The following values are all machine-learning estimates of the named functional's results, rather than calculations or measurements. Some random noise has been added.

The surrogate DFT-HSE06 functional places the pairing energy (isolated defects minus complex) for neutral defects for a substitutional sulfur dopant complexed with a copper interstitial defect in diamond cubic Si (Fd-3m, No. 227) at about 0.8 eV.
The entry for an In atom occupying a Si lattice site paired with C at an interstitial site in zinc-blende SiGe (F-43m, chemically ordered alloy) records the surrogate DFT-HSE06 E_bind for neutral pair from neutral constituents (positive = bound) as 1.02 eV.
The E_bind (positive if bound) for neutral pair from neutral constituents for a tungsten–scandium defect pair (W_i–Sc_Ge) in zinc-blende SiGe (F-43m, ordered alloy), according to surrogate DFT-HSE06, is 2.30 eV.
In the surrogate DFT-HSE06 description of the Mn-O pair (MnGe–OGe) in germanium, the pair binding energy for neutral defects (positive if bound) is 1.49 eV.
With surrogate DFT-HSE06, the pair binding energy (neutral defects, energy released on pairing) for Na in an interstitial position next to a substitutional Hf atom (Naᵢ–Hf_Si) in Si-I is 0.8 eV.
We report the surrogate DFT-HSE06 binding energy Eb (positive = bound) for neutral defects for a germanium-site vacancy complexed with a substitutional platinum impurity at the silicon site (V(Ge)–Pt(Si)) in zinc-blende Si0.5Ge0.5 (ordered alloy structure) as 2.3 eV.
In this work, the cluster binding energy (isolated neutral vacancy and dopants minus the neutral cluster) for a vacancy with one As and three C on neighbouring lattice sites in diamond cubic Si (Fd-3m) at the surrogate DFT-HSE06 level is about 3.5 eV.
Using surrogate DFT-HSE06, we find that the E_b for neutral defects (positive = bound) for the carbon interstitial paired with the oxygen interstitial in Ge is 0.51 eV.
In the surrogate DFT-HSE06 description of Ni on Si's site next to interstitial F in zinc-blende SiGe (F-43m, an ordered alloy), the binding energy (neutral pair from neutral constituents, energy cost of separating the pair) is 0.54 eV.
The predicted binding energy (positive if they attract) (between neutral defects) for the rhenium-vacancy pair (Re_Ge–V_Ge) in zinc-blende SiGe (ordered alloy phase), using surrogate DFT-HSE06, is 0.2 eV.
Entry for the defect in α-germanium made by adding hafnium at an interstitial site to a vacant site bordered by four N in substitutional positions (remark: all defects neutral): surrogate DFT-HSE06 interstitial-to-cluster binding energy = 3.5 eV.
The sequential binding energy (energy with which the preformed neutral cluster holds one further neutral interstitial) obtained with surrogate DFT-HSE06 for ruthenium at an interstitial site trapped by the vacancy-dopant cluster P3V in diamond-cubic Ge (#227) is 4.0 eV.
The surrogate DFT-HSE06 result for the trapping energy (energy released when the neutral cluster binds one more neutral interstitial) of the complex formed when the Hf_i defect joins a complex of one vacancy and two Be on adjoining lattice sites in diamond-cubic Ge (Fd-3m) is 2.9 eV.
For reference, the surrogate DFT-HSE06 total vacancy-dopant binding energy for a cluster of three As and one N substituted next to a vacancy in diamond-cubic germanium (Fd-3m, No. 227) (remark: all defects neutral) is about 6.27 eV.
The short answer is that the surrogate DFT-HSE06 E_b for neutral defects (positive if bound) for Be on Ge's site next to Br on Ge's site in diamond-cubic Ge (Fd-3m) is 1.9 eV.
In this work, the interstitial trapping energy for an extra zirconium atom between lattice sites attached to a vacancy with one Be on neighbouring lattice sites in diamond-cubic Ge (Fd3̄m) (remark: all defects neutral) at the surrogate DFT-HSE06 level is 3.7 eV.
